{"formula": "CdAlCl4", "sg": "P-1, #2", "xc": "ML-r²SCAN+rVV10", "estimated bandgap [eV]": 3.29}
{"formula": "Sc2Cr4Al3C3", "sg": "C2/c", "xc": "ML-r²SCAN", "estimated bandgap [eV]": 0.00}
{"formula": "CaAu2Ga2", "sg": "I4/mmm", "xc": "ML-r²SCAN", "estimated bandgap [eV]": 0.00}
{"formula": "Cs6Tl2GeMo3Pt4Se16", "sg": "P4/nmm, #129", "xc": "ML-r²SCAN", "estimated bandgap [eV]": 0.90}
{"formula": "MgSb(NF3)(AlF4)2F3", "sg": "R3, #146", "xc": "ML-rev-vdW-DF2", "estimated bandgap [eV]": 2.96}
{"formula": "Ca4PtNi", "sg": "F-43m", "xc": "ML-r²SCAN", "estimated bandgap [eV]": 0.00}
{"formula": "Mn6Cu12As2PO15", "sg": "Pm, #6", "xc": "ML-r²SCAN", "estimated bandgap [eV]": 0.00}
{"formula": "CaMgO2 (calcium magnesium oxide)", "sg": "Pmmn, #59", "xc": "ML-r²SCAN+rVV10", "estimated bandgap [eV]": 4.86}
{"formula": "SrMgAsF", "sg": "P4/nmm, #129", "xc": "ML-r²SCAN", "estimated bandgap [eV]": 2.07}
{"formula": "Ga4Co", "sg": "I4/m", "xc": "ML-r²SCAN", "estimated bandgap [eV]": 0.00}
{"formula": "CsYMnF6", "sg": "P-31c", "xc": "ML-r²SCAN+U+rVV10", "estimated bandgap [eV]": 4.19}
{"formula": "IrNiAs", "sg": "P-62m, #189", "xc": "ML-r²SCAN", "estimated bandgap [eV]": 0.00}
{"formula": "CdMn4Ru2Pt4Rh", "sg": "P4/mmm", "xc": "ML-r²SCAN", "estimated bandgap [eV]": 0.00}
{"formula": "B2C17N5", "sg": "Cm, #8", "xc": "ML-r²SCAN+rVV10", "estimated bandgap [eV]": 0.00}
{"formula": "Sc4AsIn2S", "sg": "Imma, #74", "xc": "ML-r²SCAN+rVV10", "estimated bandgap [eV]": 0.00}
{"formula": "Gd8Al7SbO24", "sg": "P-1, #2", "xc": "ML-r²SCAN", "estimated bandgap [eV]": 2.87}